Surrogate-model predictions

1. 3C-SiC (space group F-43m, cubic), Cl–B complex (Cl_C–B_Si): ML-HSE06 hybrid DFT E_b (positive = bound) for neutral defects 4.03 eV
2. bromellite (BeO), complex of Be-site Ag and Be-site B: ML-HSE06 hybrid DFT (remark: shallow levels aren't counted) ε(2+/+) − E_v 0.28 eV
3. rutile GeO2 (space group P4_2/mnm, tetragonal), Sn–La complex (Sn_Ge–La_Ge): surrogate HSE06 hybrid DFT E_b (positive = bound) for (La_Ge-Sn_Ge) (q = -1) from La_Ge (q = -1) + Sn_Ge (q = 0) -0.07 eV
4. α-Ge, Li–P complex (Li_i–P_Ge): ML-predicted HSE06 hybrid DFT (remark: shallow levels aren't counted) E_c − ε(2+/0) 0.2 eV
5. cubic Y2O3 (space group Ia-3), Cl on O's site next to Ge on Y's site: ML-HSE06 hybrid DFT E_b (positive = bound) for Fermi level in the middle of the gap 0.83 eV
6. hafnon (HfSiO4), S–Na complex (S_O–Na_Si): ML-predicted HSE06 hybrid DFT E_b (positive = bound) for Fermi level at the valence band maximum 4.85 eV
7. beta-Si3N4 (space group P63/m), Sn on Si's site next to interstitial K: ML-estimated HSE06 hybrid DFT (remark: shallow levels aren't counted) ε(−/3−) − E_v 5.66 eV
8. bixbyite In2O3 (space group Ia-3), As on O's site next to Li on In's site: ML-estimated HSE06 hybrid DFT E_b (positive = bound) for Fermi level at the host's own trapped hole's level 3.62 eV